# Machine-learning estimates for possibly hypothetical materials (not simulated directly)

[ML-r2SCAN with HSE06 band edges] HfOTe in No. 198, substitutional Nb on the Hf site, at the defect's most favorable μ limit (remark: further charges may be stable): formation energy (E_F = E_g/2) = 1.66 eV
[ML-r2SCAN with HSE06 band edges] CdS in No. 216, substitutional Nd on the Cd site, at the defect's most favorable μ limit (remark: further charges may be stable): formation energy (E_F = E_g/2) = 0.47 eV
[ML-r2SCAN with HSE06 band edges] GaN in No. 216, substitutional Cr on the Ga site, at the defect's most favorable μ limit (remark: further charges may be stable): formation energy (E_F = E_g/2) = 0.98 eV
[ML-r2SCAN+rVV10 with HSE06 band edges] CsTbSrSe3 in No. 63, substitutional Li on the Sr site, at the defect's most favorable μ limit (remark: further charges may be stable): formation energy (E_F = E_g/2) = 0.15 eV
[an ML model of the study of a defect (r2SCAN+rVV10, against HSE06's band edges)] B2SeS2 in No. 14, interstitial F atom (remark: further charges may be stable): formation energy of the defect with the Fermi level at mid-gap, under growth conditions that favour it = 1.52 eV
[ML-r2SCAN with HSE06 band edges] InGa7O12 in P-1, Ge on In's site, in the growth that favours it most (remark: further charges may be stable): formation energy (E_F = E_g/2) = -1.07 eV
[an ML model of the study of a defect (r2SCAN, against HSE06's band edges)] SrAg2S2 in No. 141, interstitial Mg atom (remark: further charges may be stable): formation energy of the defect with the Fermi level at mid-gap, under growth conditions that favour it = 2.40 eV
[ML-r2SCAN with HSE06 band edges] ScMnAsO in No. 129, vacant As site, at the defect's most favorable μ limit (remark: further charges may be stable): formation energy (E_F = E_g/2) = 1.59 eV